Predictions of a model fitted to DFT for known or invented materials (not calculations):

La3Si on amorphous SiO2
functional: ML-DFT (r2SCAN)
remark: a learned potential made the glass; this method failed a lab check
eWF: 3.1 eV

orthorhombic lanthanum scandium oxide LaScO3 [Pnma], O vacancy migration, ion charge: -2, path: the easiest
functional: ML-r2SCAN on a learned potential's paths
migration energy: 0.5 eV

orthorhombic Ni-Ga-Cu compound Ni2GaCu [Cmmm]
functional: ML-DFT (r2SCAN)
bulk modulus K: 190 GPa

Hf2TiRhZn2Al3 [Amm2]
functional: ML-DFT (r2SCAN)
shear modulus of elasticity: 76 GPa

Ag(Tl) alloy at 600 K
functional: ML-DFT (r2SCAN)
free energy of grain boundary segregation: -0.2 eV

cubic manganese yttrium nitride Mn3Y2N [P4_132]
functional: ML-r2SCAN+rVV10
estimated energy band gap: 0.0 eV

monoclinic Sc4N2S3 [C2/m]
functional: ML-DFT (r2SCAN)
low-frequency dielectric constant: 17

triclinic In2BiSbO6 [P-1]
functional: ML-hybrid DFT (HSE06)
estimated energy band gap: 2.8 eV

HfO2/crystalline Tc3Al interface, with 4.5 interfacial O atoms per nm²
functional: ML-DFT (r2SCAN)
remark: a learned potential made the glass
work per unit area to separate the interface without relaxation: 2.5 J/m2

Dy0.9Sc0.1O1.5 in contact with 4H-SiC
functional: ML-r2SCAN with hybrid band edges
remark: a learned potential made the glass; this method failed a lab check; 4f levels left out
conduction band step from 4H-SiC to Dy0.9Sc0.1O1.5: -0.2 eV

cubic Ag-Au-Zn-Al compound AgAuZnAl [F-43m], (110) facet
functional: ML-DFT (r2SCAN)
work function φ: 4.7 eV

InxAl1−xP (x = 0.25)/Zn0.1875Mg0.8125S0.875Se0.125 heterojunction on GaP(001)
functional: ML-HSE06 + SOC
remark: this method failed a lab check
conduction band step from In0.25Al0.75P to Zn0.1875Mg0.8125S0.875Se0.125: 0.4 eV

W(V) alloy at 550 K
functional: ML-DFT (r2SCAN)
free energy of grain boundary segregation: -0.2 eV

amorphous Si92W8 oxide
functional: ML-r2SCAN+rVV10
remark: a learned potential made the glass
formation energy E_f: -2.9 eV/atom

hexagonal Ge [P6_3/mmc], Mn as a dilute alloying solute
functional: ML-DFT (r2SCAN)
solution energy E_sol (elemental solute reference): 1.1 eV

Ra3Sc2O5Te [P4/mmm]
functional: ML-r2SCAN+rVV10
bulk modulus K: 79 GPa

triclinic CsKSiTe2S [P-1], (1-10) facet
functional: ML-r2SCAN+rVV10
ionization potential (IP): 4.4 eV

TiCo2Pt [P4/mmm], (001) surface
functional: ML-DFT (r2SCAN)
work function φ: 4.5 eV

RbCaCl3 [P42/n]
functional: ML-r2SCAN+U and HSE06
electronic dielectric constant: 2.5

LaGaxSc1−xO3 (x = 0.75)/BaTixGe1−xO3 (x = 0.75) heterojunction on PrScO3(001)
functional: an ML model of a dielectric-dependent hybrid + SOC
remark: this method failed a lab check
valence band step from BaTi0.75Ge0.25O3 to LaGa0.75Sc0.25O3: -0.2 eV

film of tetragonal ZrO2(101) on tetragonal CuGaS2(110)
functional: ML-r2SCAN+rVV10
remark: this method failed a lab check
interfacial work of separation: 1.0 J/m2

tetragonal ordered K0.5Li0.5Si [I4_1/acd]
functional: ML-DFT (r2SCAN)
electron band mass: 0.7 m_e

fluorite-type PtIn2(110)/orthorhombic NaAlF4(010) contact
functional: ML-r2SCAN+rVV10 with HSE06 band edges
remark: this method failed a lab check
φBn: 3.4 eV

rhombohedral lanthanum aluminum carbide LaAl3C3 [R3m], C vacancy
functional: ML-r2SCAN with HSE06 band edges
remark: further charges may be stable
charge-state transition level (0/-) referenced to the VBM: 1.0 eV

tetragonal Fe-Ni-Zn compound Fe2Ni2Zn [I4/mmm], (100) facet
functional: an ML model of the study of adsorption in HSE06 (starting from r2SCAN's structures)
E_ads(H) from HSE06: -0.7 eV

a-Sn0.35In0.34Zr0.31O1.83
functional: ML-DFT (r2SCAN)
remark: a learned potential made the glass
total dielectric constant (electronic + ionic): 17

Mg16Cd7SnTe8S16 [Pm], (101) surface
functional: ML-DFT (r2SCAN)
surface energy σ: 0.4 J/m2

BiMg2O4 [Fd-3m]
functional: ML-DFT (r2SCAN)
bulk modulus K: 131 GPa

triclinic CuGaICl3 [P1]
functional: ML-r2SCAN+rVV10
effective hole mass: 7 m_e

BaCdPF [P4/nmm], (100) surface, from the bulk band edges
functional: ML-r2SCAN+rVV10
ionization potential (IP): 3.8 eV

Ca2Mg(SO4)2·6H2O [P21/c]
functional: ML-hybrid DFT (HSE06)
estimated energy band gap: 7.3 eV

triclinic Ti24InSi18Sb3As6 [P1]
functional: ML-DFT (r2SCAN)
bulk modulus K: 131 GPa